Machine-learning estimates, not calculations

estimated r2SCAN+rVV10 predicts that a rhombohedral Y2C(0001)/α-Ti3AlC2(0001) stack has a W_sep of 2.8 J/m².

estimated r2SCAN+rVV10 gives a monoclinic AlNbO4(110)/cubic InAs(110) stack a W_sep of 0.56 J/m².

estimated r2SCAN+rVV10 gives a rhombohedral Ni3C(01-12)/hexagonal AlN(10-10) stack (remark: this method failed a lab check: work of separation) a W_sep of 2.6 J/m².

estimated r2SCAN+rVV10 predicts that a hexagonal LaGa2(0001)/monoclinic Ir4Si5(100) stack has a W_sep of 2.8 J/m².

estimated r2SCAN+rVV10 predicts that a tetragonal AgLaOS(102)/tetragonal Sr2TiO4(001) stack has a W_sep of 1.01 J/m².

estimated r2SCAN+rVV10 gives P-6m2 TaN(11-20) on Pm-3m SmRh(111) a W_sep of 3.66 J/m².

estimated r2SCAN+rVV10 gives a tetragonal TiAl(101)/cubic LaZn(110) stack a W_sep of 2.4 J/m².

estimated r2SCAN+rVV10 gives an orthorhombic InI(010)/monoclinic Ga4GeO8(20-1) stack a W_sep of 0.42 J/m².

estimated r2SCAN+rVV10 predicts that a B2 YAg(100)/tetragonal Hf3Te2(001) stack has a W_sep of 1.67 J/m².

estimated r2SCAN+rVV10 predicts that a wurtzite-derived Zn2PN3(100)/orthorhombic SrCaSi(001) stack has a W_sep of 1.46 J/m².

estimated r2SCAN+rVV10 predicts that a cubic ScB12(110)/orthorhombic VB(010) stack has a W_sep of 5.78 J/m².

estimated r2SCAN+rVV10 gives an orthorhombic Pd2B(101)/hexagonal ZnO(11-20) stack (remark: this method failed a lab check: work of separation) a W_sep of 1.46 J/m².

estimated r2SCAN+rVV10 predicts that Ca(111) on Mo2N(100) (anti-anatase structure) (remark: this method has passed no lab check, and failed one on pairs that react) has a W_sep of 2.05 J/m².

estimated r2SCAN+rVV10 predicts that Os(0001) on RuO2(101) (rutile structure) (remark: this method has passed no lab check, and failed one on pairs that react) has a W_sep of 2.97 J/m².

estimated r2SCAN+rVV10 predicts that R-3m MoB2(01-12) on Fm-3m Pt(111) has a W_sep of 4.24 J/m².

estimated r2SCAN+rVV10 gives a monoclinic Sr2Ru3O10(100)/L12 HfIr3(111) stack a W_sep of 2.32 J/m².

estimated r2SCAN+rVV10 gives a monoclinic Ni3Sn4(100)/rhombohedral CaSnF6(01-12) stack (remark: this method failed a lab check: work of separation) a W_sep of 0.78 J/m².

estimated r2SCAN+rVV10 gives a hexagonal Ru(0001)/orthorhombic antiperovskite Sr3SiO(100) stack (remark: this method failed a lab check: work of separation) a W_sep of 2.04 J/m².

estimated r2SCAN+rVV10 predicts that Pbcn Rh2S3(100) on Imma Zn2SnO4(001) [spinel (100)] has a W_sep of 1.11 J/m².

estimated r2SCAN+rVV10 predicts that Ce(111) on CaWO4(112) (scheelite structure) (remark: this method failed a lab check: a work of adhesion's change between two substrates) has a W_sep of 1.4 J/m².

estimated r2SCAN+rVV10 gives P6/mmm ScB2(0001) on Pnma TiSi(001) a W_sep of 3.79 J/m².

estimated r2SCAN+rVV10 gives F-43m AlP(111)A on P-3m1 Pr2O3(0001) a W_sep of 1.87 J/m².

estimated r2SCAN+rVV10 gives an orthorhombic PdF4(100)/cubic SrCl2(111) stack a W_sep of 0.99 J/m².

estimated r2SCAN+rVV10 gives a cubic ScSb(100)/cubic MgSe(100) stack (remark: this method failed a lab check: work of separation) a W_sep of 0.36 J/m².

estimated r2SCAN+rVV10 predicts that a hexagonal MgB2(0001)/AlB2-type YSi2(10-11) stack has a W_sep of 3.07 J/m².

estimated r2SCAN+rVV10 gives a hexagonal Ti(0001)/cubic RuGe(100) stack (remark: this method failed a lab check: work of separation) a W_sep of 4.75 J/m².

estimated r2SCAN+rVV10 predicts that a rock-salt NdSb(100)/monoclinic CuNbO3(110) stack (remark: this method failed a lab check: work of separation) has a W_sep of 1.46 J/m².

estimated r2SCAN+rVV10 predicts that Fm-3m ThSe(100) on C2/m Ga2O3(100) (remark: this method failed a lab check: work of separation) has a W_sep of 0.93 J/m².

estimated r2SCAN+rVV10 predicts that a cubic TiN(100)/L12 CuAu3(100) stack has a W_sep of 1.7 J/m².

estimated r2SCAN+rVV10 gives a cubic TmMg(100)/rhombohedral Bi4Se3(0001) stack a W_sep of 2.95 J/m².

estimated r2SCAN+rVV10 gives a SiC(110) (F-43m)/orthorhombic YAlO3(001) stack a W_sep of 3.56 J/m².

estimated r2SCAN+rVV10 predicts that a D022 NbGa3(001)/hexagonal VB2(10-12) stack has a W_sep of 3.59 J/m².